These calculated values have been blurred a little, so none is exact.

In the case of Ni3Si on SiGe(001), the Schottky barrier to the conduction band from approximate r²SCAN with HSE06 band edges is 0.86 eV.
The table lists the approximate r²SCAN+rVV10 with HSE06 band edges Schottky barrier to the conduction band for K(110) on BaF2(111) (fluorite structure) as 1.50 eV.
For a system consisting of the V/AlGaN₂(0001) interface (remark: this method failed its lab check), the approximate r²SCAN with HSE06 band edges Schottky barrier to the conduction band is about 0.39 eV.
System: single-layer WSSe (Se side down) in contact with Ru(112̄0) (remark: this method failed a lab check: a barrier's change between two contacts, against spectra); functional: approximate r²SCAN+rVV10 with HSE06 band edges; Schottky barrier to the conduction band: 1.38 eV.
For a system consisting of the Pt₂Si/Si(001) interface, with Mg segregation (remark: this method failed its lab check), the approximate r²SCAN with HSE06 band edges Schottky barrier to the conduction band is 0.29 eV.
The approximate r²SCAN+rVV10 with HSE06 band edges result for the Schottky barrier to the conduction band of P3̄m1 Sb₂Te(0001)/P6₃22 BaAl₂O₄(0001) (remark: this method failed a lab check: a barrier's change between two metals on one substrate) is 3.5 eV.
In this work, the Schottky barrier to the conduction band for P63/mmc La(0001) on P31c Si3N4(10-10) (remark: this method failed a lab check: a barrier's change between two metals on one substrate) at the approximate r²SCAN+rVV10 with HSE06 band edges level is about 3.17 eV.
If approximate r²SCAN+rVV10 with HSE06 band edges is used for Fm3̄m VN(100)/C2/c Nb₂O₅(100) (remark: this method failed a lab check: a barrier's change between two metals on one substrate), the resulting Schottky barrier to the conduction band is about 0.36 eV.
We consider single-layer PtS₂ in contact with PdBi₂ (remark: this method failed a lab check: a barrier's change between two contacts, against spectra), for which the approximate r²SCAN+rVV10 with HSE06 band edges Schottky barrier to the conduction band is about 0.62 eV.
For a system consisting of Re2P on ZnO(000-1) (remark: this method failed its lab check), the approximate r²SCAN with HSE06 band edges Schottky barrier to the conduction band is about 0.0 eV.
The approximate r²SCAN with HSE06 band edges functional places the Schottky barrier to the conduction band for the YPt₂/Si(111) interface (remark: this method failed its lab check) at 0.28 eV.
When P4/mmm MnPt(110)/P6₃/mmc GaS(0001) (remark: this method failed a lab check: a barrier's change between two metals on one substrate) is treated with approximate r²SCAN+rVV10 with HSE06 band edges, the Schottky barrier to the conduction band is about 0.34 eV.
